Values estimated by a neural network for possibly hypothetical materials

We ran ML-r2SCAN on a neutral Ca monovacancy in tetragonal CaCr₂Si (I4₁/amd) (Ca-rich) and found that its formation energy is 2.50 eV.
When amorphous Ge-Se-Te-Ga (28 at.% Se, 19 at.% Te and 13 at.% Ga, balance Ge) is calculated with an ML model of a learned potential, the density is 4.96 g/cm³.
We ran ML-r2SCAN+rVV10 on the (001) surface of LaOBr (P4/nmm) (from the bulk band edges) and found that its ionization energy is 7.40 eV.
We ran ML-r2SCAN on an orthorhombic ScRuIr(112) slab (Pnma) and found that its surface energy is 2.11 J/m².
When Ga(010)/MgTiO₃(0001) is calculated with ML-r2SCAN+rVV10 with HSE06 band edges, the electron barrier is 2.19 eV.
We ran ML-HSE06 on monoclinic CsUO₃Cl (P2₁/m) and found that its estimated band gap is 3.82 eV.
We ran ML-r2SCAN+rVV10 on a monoclinic Mn₂GeS₄(101̄) slab (P2₁/c) (from the bulk band edges) and found that its ionization energy is 5.89 eV.
We ran ML-r2SCAN on tetragonal ordered Ti₀.₂₅Hf₀.₇₅Pd (I4/mmm) and found that its shear modulus is 33.9 GPa.
When the β-Al₁.₅In₀.₂₅Ga₀.₂₅O₃–β-AlGaO₃ heterointerface, (001) orientation, at the in-plane lattice constant of β-Al₀.₇₅Ga₁.₂₅O₃ is calculated with an ML model of a dielectric-dependent hybrid with spin–orbit coupling (remark: this method failed a lab check), the hole barrier from the first layer into the second is -0.13 eV.
We ran ML-r2SCAN on hexagonal Mn₈Ga₂AsPC₄ (P6̄m2) and found that its shear modulus is 89 GPa.
When amorphous HfO₂ covered by largely disordered Au₃Ir is calculated with ML-r2SCAN (remark: a learned potential made the glass), the unrelaxed work of separation is 1.00 J/m².
We ran ML-r2SCAN+rVV10 with HSE06 band edges on 1L-SnSe in contact with TiSe₂ (remark: this method failed a lab check) and found that its electron barrier is 1.54 eV.
We ran ML-r2SCAN+rVV10 with HSE06 band edges on rhombohedral RbSmO₂(101̄4) with a cubic BaSe(100) overlayer (remark: 4f levels left out) and found that its valence offset (film less substrate) is 0.81 eV.
When In0.3125Ga0.6875As/GaAs on GaAs(110) is calculated with ML-HSE06 with spin–orbit coupling (remark: this method failed a lab check), the electron barrier from the first layer into the second is 0.23 eV.
We ran an ML model of a dielectric-dependent hybrid with spin–orbit coupling on the β-Al₀.₅In₀.₂₅Ga₁.₂₅O₃–β-(Al₀.₇₅In₀.₂₅)₂O₃ heterointerface, (010) orientation, at the in-plane lattice constant of β-Al₀.₂₅Ga₁.₇₅O₃ (remark: this method failed a lab check) and found that its electron barrier from the first layer into the second is 0.57 eV.
When amorphous Se-Ge-Si (35 at.% Ge and 10 at.% Si, balance Se) is calculated with ML-r2SCAN+D3 (remark: a learned potential made the glass), the formation energy is -0.20 eV/atom.
We ran ML-r2SCAN on orthorhombic La₃NiZn₃ (Cmcm) and found that its plasma frequency is 2.67 eV.
When cubic LaCu₄Ga (F4̄3m) is calculated with ML-r2SCAN, the estimated band gap is 0.00 eV.
When tetragonal Ag₅(AsO₄)Te (P4/nmm) is calculated with ML-HSE06, the electronic permittivity is 6.08.
When a neutral Mo monovacancy in tetragonal CeMoGe (I4₁md) (Mo-rich) is calculated with ML-r2SCAN, the formation energy is 1.00 eV.
We ran ML-DD-RSH-CAM on Gd on Ag's site in BaAgTeF (P4/nmm) (remark: further charges may be stable; 4f levels left out) and found that its transition level above valence band (0/-1) is 2.82 eV.
When monoclinic ordered Mg₀.₅Zn₀.₅Te (Cm) is calculated with ML-r2SCAN, the electronic permittivity is 6.15.
We ran ML-r2SCAN on MoPt₂Si₃ in contact with GaN(0001̄) and found that its interface energy is 1.18 J/m².
We ran ML-r2SCAN+rVV10 on an orthorhombic Mg₂ZnTe₂S(001) slab (Cmc2₁) and found that its surface energy is 0.50 J/m².
We ran ML-r2SCAN+rVV10 on Ca2Zr2Ag2N (I4/mmm) and found that its plasma frequency is 3.15 eV.
When a hexagonal BaAg₄Cd(101̄1) slab (P6/mmm) is calculated with an ML model of the study of adsorption in HSE06+D4 (starting from r2SCAN's structures), the adsorption energy of S by HSE06+D4 is -1.60 eV.
We ran ML-RPBE on a tetragonal Ga₂Co₃Cu₆Ru(211) slab (P4/n) and found that its adsorption energy of COOH by RPBE is -0.82 eV.
We ran an ML model of a learned potential on amorphous Ta45Si31Y24 oxynitride with 40% N and found that its density is 6.06 g/cm³.
When orthorhombic LiAlO₂ (Pna2₁) is calculated with ML-r2SCAN, the estimated band gap is 5.94 eV.
When amorphous lead bismuth tungsten oxide (Bi/(Pb+Bi+W) = 0.31, W/(Pb+Bi+W) = 0.1) is calculated with ML-r2SCAN+rVV10 (remark: a learned potential made the glass), the density is 8.15 g/cm³.
We ran ML-r2SCAN+rVV10 on trigonal In₂Cu₂Bi₄S₃O₉ (P3̄m1) and found that its estimated band gap is 0.39 eV.
When MgTi2Al6 (P6/mmm) is calculated with ML-r2SCAN, the bulk modulus is 99 GPa.